ML-PBEsol predicts that Sr2ZnGeSi2 (P63/mmc) has a room-temperature resistivity of 49 μΩ-cm. ML-r2SCAN predicts that Sn4Sb3Se (I-42m) has a room-temperature resistivity of 48 μΩ-cm. ML-PBEsol with spin–orbit coupling gives Hf4MnIr3 (I4/mmm) a room-temperature resistivity of 25.6 μΩ-cm. ML-r2SCAN gives La3HfV2B40 (Immm) a room-temperature resistivity of 28.3 μΩ-cm. ML-r2SCAN gives ZrThHfN (P4/nmm) a room-temperature resistivity of 42.6 μΩ-cm. ML-PBEsol with spin–orbit coupling predicts that Hf12Zn3Hg (P1) has a room-temperature resistivity of 107 μΩ-cm. ML-r2SCAN predicts that Cs2Na (P63/mmc) has a room-temperature resistivity of 32.7 μΩ-cm. ML-PBEsol with spin–orbit coupling predicts that AgPdAu (Pmm2) has a room-temperature resistivity of 3.99 μΩ-cm. ML-r2SCAN gives YRh2 (Imma) a room-temperature resistivity of 32.3 μΩ-cm. ML-PBEsol gives Ba3Pd3Si2 (R-3m) a room-temperature resistivity of 72 μΩ-cm. ML-r2SCAN gives Ti2FeRu (Fm-3m) a room-temperature resistivity of 7.9 μΩ-cm. ML-PBEsol with spin–orbit coupling predicts that Li2AgSn2 (I41/amd) has a room-temperature resistivity of 16.4 μΩ-cm. ML-r2SCAN predicts that Sr2AgSe3 (R-3m) has a room-temperature resistivity of 96 μΩ-cm. ML-r2SCAN gives Ni2CrSb (Fm-3m) a room-temperature resistivity of 48 μΩ-cm. ML-PBEsol with spin–orbit coupling gives Ta2Bi (Fd-3m) a room-temperature resistivity of 79 μΩ-cm. ML-r2SCAN predicts that LaBi2 (Pnnm) has a room-temperature resistivity of 67 μΩ-cm. ML-r2SCAN predicts that Er3WN3 (P4/nmm) has a room-temperature resistivity of 33.6 μΩ-cm. ML-r2SCAN gives Hf6S (P-31m) a room-temperature resistivity of 82 μΩ-cm. ML-r2SCAN predicts that La5SiO5 (C2/m) has a room-temperature resistivity of 75 μΩ-cm. ML-PBEsol predicts that Mn4Al5Sn (P4/nmm) has a room-temperature resistivity of 35.5 μΩ-cm. ML-PBEsol with spin–orbit coupling gives MgFe2Al9 (P6/mmm) a room-temperature resistivity of 47 μΩ-cm. ML-PBEsol gives Mg3In (Pm-3m) a room-temperature resistivity of 6.1 μΩ-cm. ML-PBEsol predicts that GaTi3Pt2 (P63/mmc) has a room-temperature resistivity of 82 μΩ-cm. ML-PBEsol predicts that Zn2HPd4Pt2 (Fm-3m) has a room-temperature resistivity of 13.3 μΩ-cm. ML-r2SCAN predicts that VRhIrZn (R-3) has a room-temperature resistivity of 39.3 μΩ-cm. ML-r2SCAN gives HfMn4Ga (C2) a room-temperature resistivity of 119 μΩ-cm. ML-PBEsol predicts that SrMnSb2 (P4/nmm) has a room-temperature resistivity of 38.2 μΩ-cm. ML-PBEsol with spin–orbit coupling predicts that YbAg2Pb2 (I4/mmm) has a room-temperature resistivity of 24.8 μΩ-cm. ML-r2SCAN gives Sc8GaAs4SeCl (Pnma) a room-temperature resistivity of 63 μΩ-cm. ML-PBEsol with spin–orbit coupling gives SrSi2NiMoPt (F-43m) a room-temperature resistivity of 75 μΩ-cm. ML-r2SCAN predicts that Ni4Zn3Ta (Pmmm) has a room-temperature resistivity of 17.8 μΩ-cm. ML-PBEsol with spin–orbit coupling predicts that YPd2As (Fm-3m) has a room-temperature resistivity of 73 μΩ-cm.